- zinc metagermanate (ZnGeO₃) (#161), interstitial H (Hᵢ): ML-r2SCAN with HSE06 band edges (remark: further charges may be stable) donor level (0/+1) above Ev 3.7 eV
- Ti₃GeN (#63): ML-DFT-r2SCAN r2SCAN plasma frequency 3.4 eV
- film of amorphous Ge₀.₅Nb₀.₅O₁.₃₇N₀.₅₉ on GaN: ML-r2SCAN with hybrid band edges (remark: a learned potential made the glass; this method failed a lab check) electron tunneling barrier 0.6 eV
- RhAu3Sb2 (P-6m2): ML-DFT-r2SCAN formation energy per atom -0.1 eV atom⁻¹
- junction between Hg₀.₂₅Zn₀.₇₅S₀.₀₆₂₅Te₀.₉₃₇₅ and AlGaSb (Al fraction 0.625) on In₀.₉₃₇₅Al₀.₀₆₂₅As(001): ML-HSE06 with spin–orbit coupling (remark: this method failed a lab check) conduction band step from Hg₀.₂₅Zn₀.₇₅S₀.₀₆₂₅Te₀.₉₃₇₅ to Al₀.₆₂₅Ga₀.₃₇₅Sb 0.4 eV
- Mg-Sn-Ga compound MgSn₅Ga₂ (#139): ML-DFT-r2SCAN ωp 8.3 eV
- junction between K₀.₅Na₀.₅TaO₃ and CaSnO₃ on GdScO₃(001): an ML model of a dielectric-dependent hybrid with spin–orbit coupling (remark: this method failed a lab check) valence band step from CaSnO₃ to K₀.₅Na₀.₅TaO₃ 0.6 eV
- Ca-Mg-Au-Zn compound CaMg₂Au₄Zn (#166): ML-DFT-r2SCAN formation energy per atom -0.5 eV atom⁻¹
- tetragonal InGaAs₂(112) [zincblende (110)]/rhombohedral B₆As(10-11) stack: ML-r2SCAN+rVV10 with HSE06 band edges valence band step from B₆As to InGaAs₂ 1.2 eV
- cubic TiW(100) [bcc (100)] contact on orthorhombic FeSi₂(201): ML-r2SCAN+rVV10 with HSE06 band edges (remark: this method failed a lab check) n-type Schottky barrier height 1.0 eV
- α-In₂Se₃ monolayer (tetrahedral In down) in contact with NbS₂: ML-r2SCAN+rVV10 rigid work of separation 0.3 J/m^2
- tetragonal Pt₂Si(100) contact on cubic CaO(100): ML-r2SCAN+rVV10 with HSE06 band edges (remark: this method failed a lab check) n-type Schottky barrier height 2.8 eV
- amorphous Al71Y29 oxynitride with 40% N: ML-DFT-r2SCAN (remark: a learned potential made the glass) estimated energy gap including band tails 3.0 eV
- cubic GaN(110) covered by cubic LiZn(100): ML-r2SCAN+rVV10 (remark: this method failed a lab check) ideal work of separation 1.8 J/m^2
- a-Sn–Si–In–O (24.9 at.% Sn, 7.1 at.% Si, 1.7 at.% In and 66.4 at.% O): ML-r2SCAN+rVV10 (remark: a learned potential made the glass) gravimetric density 5.7 g/cm3
- Sc-Cr-Mo compound ScCr₂Mo (#71): ML-DFT-r2SCAN shear modulus of elasticity 63 GPa
- Y₂MnBBi(021) slab (#35): ML-r2SCAN+rVV10 work function Φ 3.4 eV
- RaFrSiPN₄ (#36): ML-r2SCAN+rVV10 shear modulus of elasticity 34 GPa
- rubidium holmium sulfide (RbHoS₂) (#166): ML-r2SCAN and r2SCAN+rVV10 static dielectric constant ε0 11
- NiMn on amorphous ZrO2: ML-DFT-r2SCAN (remark: a learned potential made the glass; this method failed a lab check) effective work function 4.3 eV
- ordered BaMg₀.₅Cd₀.₅Te₂ (#38), Te vacancy migration, ion charge: -2, path: the easiest: ML-HSE06 on a learned potential's paths migration barrier Em 0.9 eV
- LiHfAtPtO₇ (#15): ML-r2SCANh formation energy per atom -1.6 eV atom⁻¹
- Ba-La-Ga-Ni compound Ba₃La₉Ga₁₆Ni₈ (#12), (001) surface plane: ML-DFT-r2SCAN surface energy σ 0.5 J/m^2
- Ga₂OSe₂ (#166): ML-DFT-r2SCAN estimated electronic band gap 1.6 eV